Surrogate-model predictions

| Compound | Method | Remark | Work of separation W_sep [J/m^2] |
|---|---|---|---|
| Ge (110) [Fd3̄m]/Ga₂Se₃ (010) [Cc] junction | estimated r²SCAN+rVV10 | - | 1.45 |
| W(110) on HfO2(101) (tetragonal zirconia structure) | estimated r²SCAN+rVV10 | this method failed a lab check: a work of adhesion's change between two substrates | 1.8 |
| Au (100) [Fm3̄m]/LiNbO₂ (0001) [P6₃/mmc] junction | estimated r²SCAN+rVV10 | this method failed a lab check: work of separation | 1.15 |
| interface between CuPd (110) and MoN-terminated MoN (112̄0) | estimated r²SCAN+rVV10 | this method has passed no lab check, and failed one on pairs that react | 3.24 |
| BaNbO₃ (100) [Pm3̄m]/CoGa₃ (001) [P4₂/mnm] junction | estimated r²SCAN+rVV10 | - | 2.17 |
| Fm-3m HfC(100) on P4/nmm InBi(001) | estimated r²SCAN+rVV10 | - | 0.71 |
| P-6m2 WN(10-10) on Fm-3m Cu(110) | estimated r²SCAN+rVV10 | - | 2.01 |
| BaCu₂Se₂ (101) [Pnma]/Ba₂NF (0001) [R3̄m] junction | estimated r²SCAN+rVV10 | - | 1.13 |
| Fm-3m Cs2SnCl6(100) on R-3c IrF3(10-14) | estimated r²SCAN+rVV10 | - | 0.79 |
| CaS (100) [Fm3̄m]/LaCuOSe (102) [P4/nmm] junction | estimated r²SCAN+rVV10 | - | 1 |
| Sr₃SnO (110) [Pm3̄m]/TiN (100) [Fm3̄m] junction | estimated r²SCAN+rVV10 | - | 0.61 |
| Fm-3m TiN(100) on Pnnm OsP2(001) | estimated r²SCAN+rVV10 | this method failed a lab check: work of separation | 1.94 |
| V (100) [Im3̄m]/LaRu₂ (100) [Fd3̄m] junction | estimated r²SCAN+rVV10 | - | 4.61 |
| Fd-3m ScNi2(111) on P4/mmm MnPt(110) | estimated r²SCAN+rVV10 | - | 4.05 |
| Cr (111) [Im3̄m]/ScRh₃ (111) [Pm3̄m] junction | estimated r²SCAN+rVV10 | - | 4.02 |
| FePt (001) [P4/mmm]/ZrW₂ (111) [Fd3̄m] junction | estimated r²SCAN+rVV10 | - | 5.47 |
| CuTe (001) [Pmmn]/MgH₂ (110) [P4₂/mnm] junction | estimated r²SCAN+rVV10 | this method failed a lab check: work of separation | 0.17 |
| Ni₃Ge (111) [Pm3̄m]/Cu₂SnTe₃ (010) [Imm2] junction | estimated r²SCAN+rVV10 | - | 1.56 |
| Cu(001) on BaO-ended BaSnO3(001) (cubic perovskite structure) | estimated r²SCAN+rVV10 | this method failed a lab check: a work of adhesion's change between two substrates | 0.77 |
| Pd₁₃Te₃ (100) [Fd3̄m]/BaSnO₃ (100) [Pm3̄m] junction | estimated r²SCAN+rVV10 | this method failed a lab check: work of separation | 1.57 |
| ScAlO₃ (100) [Pnma]/ZnSnAs₂ (110) [I4̄2d] junction | estimated r²SCAN+rVV10 | - | 0.61 |
| P42/n Nb3Si(110) on Fm-3m Ag(110) | estimated r²SCAN+rVV10 | - | 2.69 |
| V₃Si (100) [Pm3̄n]/Na (100) [Im3̄m] junction | estimated r²SCAN+rVV10 | - | 1.31 |
| Nb₃Se₄ (112̄0) [P6₃/m]/Pb (111) [Fm3̄m] junction | estimated r²SCAN+rVV10 | - | 0.74 |